Estimates, from a fitted model

Each compound, then its ML-estimated band gap [electron-volts]
CrNiS3 is 0.40
Zn3In2O6 is 2.87
Bi2La8S15 is 1.66
LaTaBe2O6 is 4.82
LiGa0.3In0.7Te2 is 1.77
Ba5As3 is 0.62
CsCa1.25Sr0.75Nb3O10 is 3.50
RbTe0.97S0.03 [No. 55] is 1.48
Ga0.193Al0.002Zn0.714S is 3.37
Si0.23Ge0.77 is 0.95
Ba6Zr5S16 is 1.49
Ag7GeSe5H is 1.04
FeSb2Se is 0.32
KInGeSe4 [No. 14] is 2.27
Lu0.99Ce0.01AlO3 is 7.91
Cs3Sr6Ta9CO31 is 3.73